## Fe$_3$Ta (No. 221)
ML-DFT-r2SCAN results
max. phonon frequency: 299 cm-1

## amorphous Ta31Sn69
ML-r²SCAN+rVV10 results
remark: a learned potential made the glass
mean coordination number ⟨r⟩: 8

## PrHgCr2O8 (P-1)
ML-r²SCAN+rVV10 results
volume: 15 Å³/atom

## RbRhF7 (P21/c), neutral Rb vacancy, Rb-rich
ML-r²SCAN+rVV10 results
variation of the total magnetic moment: 0.9 μB

## Cu(001)/TiAl-terminated Ti$_3$AlC(001) interface
ML-r²SCAN+rVV10 results
remark: this method failed a lab check
contact angle θ: 53 deg

## ZnMg$_3$Sr$_8$Ge$_4$ (No. 11)
ML-DFT-r2SCAN results
volume: 32 Å³/atom

## ZrCs$_2$Br$_4$Cl$_2$ (No. 12)
ML-r²SCAN+rVV10 shifted to the HSE06 gap results
birefringence Δn at long wavelengths: 0.06

## Sn$_2$NiCa (No. 63)
ML-DFT-r2SCAN results
reflectance at 650 nm: 49 %

## Mo$_3$Re$_6$Ac$_2$I$_{33}$ (No. 11)
ML-r²SCAN+rVV10 results
maximum atomic magnetic moment μ$_{max}$: 2.1 μB

## FeMg$_2$TeO$_6$ (No. 1)
ML-r²SCAN+U results
mean phonon frequency: 385 cm-1

## ScPd$_2$Y$_3$ (No. 123)
ML-DFT-r2SCAN results
largest principal plasma frequency: 4.2 eV

## Rb$_2$I$_4$O$_{11}$ (No. 173)
ML-r²SCAN+SOC results
valence-band spin splitting: 5.2 meV

## FeMnSi$_5$ (No. 10)
ML-DFT-r2SCAN results
θ$_{Debye}$: 715 K

## CsGa$_3$Se$_2$O$_6$F$_6$ (No. 186)
ML-DFT-r2SCAN results
phonon free energy at 298 K: 26 meV per atom

## Ba2Co5P4 (C2/m)
ML-DFT-r2SCAN results
cohesive energy per atom: 4.5 eV/atom

## Ni$_3$N$_2$ (No. 139)
ML-DFT-r2SCAN results
electronic DOS at the Fermi energy: 0.57 per eV per atom

## Ag$_2$In$_5$Li$_5$Se$_7$S$_4$ (No. 115)
ML-r²SCAN+SOC results
r²SCAN energy gap with spin-orbit interaction: 1.1 eV

## TiAlN$_2$(001) [rock salt (100)] on InP(110)
ML-r²SCAN+rVV10 with HSE06 band edges results
remark: this method failed a lab check
p-type Schottky barrier: 1.0 eV

## NiAu$_2$Ge (No. 139)
ML-DFT-r2SCAN results
DOS at E$_F$: 0.43 per eV per atom

## AlGa$_4$Zn$_3$Y$_2$ (No. 115)
ML-DFT-r2SCAN results
θ$_{Debye}$: 352 K

## Cd$_4$ZnLa$_2$Na$_2$O$_9$ (No. 142)
ML-r²SCAN+SOC results
valence-band spin splitting: 0.0 meV

## SnZn$_4$Pt$_3$Ca$_2$ (No. 186)
ML-DFT-r2SCAN results
solar absorptance of an opaque sample: 33 %

## InMnAc$_3$S$_7$ (No. 173)
ML-r²SCAN and HSE06 results
max. longitudinal piezo coefficient e: 1.5 C/m2

## Ga$_2$Ag$_2$Se$_3$Te (No. 5)
ML-r²SCAN+rVV10 results
net magnetic moment μ: 0.00 μB/atom